Ca3MgMnO6 in R-3c; ML-r²SCAN+U; T_D derived from the average phonon frequency 673 K
thallium gallium iodide (TlGaI3) in P21/m, no. 11; ML-r²SCAN+rVV10; T_D derived from the average phonon frequency 151 K
LaAlAsP in R3m, no. 160; ML-r²SCAN+rVV10; T_D derived from the average phonon frequency 379 K
U3Fe6Co2W9O48 in Pc, no. 7; ML-r2SCAN; T_D derived from the average phonon frequency 723 K
LaIr2Ga in Pnma; ML-r2SCAN; T_D derived from the average phonon frequency 233 K
zinc phosphide (Zn7P10) in Fdd2, no. 43; ML-r2SCAN; T_D derived from the average phonon frequency 451 K
calcium strontium selenide (CaSrSe2) in C2221, no. 20; ML-r²SCAN+rVV10; T_D derived from the average phonon frequency 258 K
intermetallic CrTa in P4/nmm, no. 129; ML-r2SCAN; T_D derived from the average phonon frequency 351 K
calcium strontium yttrium oxide (Ca2SrY2O6) in I4/mmm, no. 139; ML-r2SCAN; T_D derived from the average phonon frequency 540 K
calcium gold nitride (Ca2AuN) in Cmcm, no. 63; ML-r2SCAN; T_D derived from the average phonon frequency 387 K
Fr2NaAsO4 in P21/m, no. 11; ML-r2SCAN; T_D derived from the average phonon frequency 522 K
ZrRh in P63/mmc; ML-r2SCAN; T_D derived from the average phonon frequency 262 K
Cs2UO2Cl4 in C2/m; ML-r²SCAN+rVV10; T_D derived from the average phonon frequency 355 K
HgZnTe2 in P21/c; ML-r²SCAN+rVV10; T_D derived from the average phonon frequency 191 K
BaV2O6 in P-1; ML-r2SCAN; T_D derived from the average phonon frequency 733 K
sodium zinc oxide (Na10Zn4O9) in P42/nmc, no. 137; ML-r2SCAN; T_D derived from the average phonon frequency 508 K
calcium iridium oxide (Ca2Ir3O9) in Im-3, no. 204; ML-r2SCAN; T_D derived from the average phonon frequency 694 K
neodymium yttrium scandium oxide (NdYSc2O6) in Ibca, no. 73; ML-r2SCAN; T_D derived from the average phonon frequency 640 K
MgIn2Te4 (magnesium indium telluride) in I-4, no. 82; ML-r²SCAN+rVV10; T_D derived from the average phonon frequency 232 K
intermetallic MnPd3 in P63/mmc, no. 194; ML-r2SCAN; T_D derived from the average phonon frequency 273 K
PCBr6 in C2, no. 5; ML-r²SCAN+rVV10; T_D derived from the average phonon frequency 383 K
bismuth gallium oxide (BiGaO3) in P63cm, no. 185; ML-r2SCAN; T_D derived from the average phonon frequency 603 K
P5O8 in C2/m, no. 12; ML-r²SCAN+U; T_D derived from the average phonon frequency 939 K
silver magnesium aluminum hydride (AgMgAl3H12) in P21/c, no. 14; ML-r2SCAN; T_D derived from the average phonon frequency 1549 K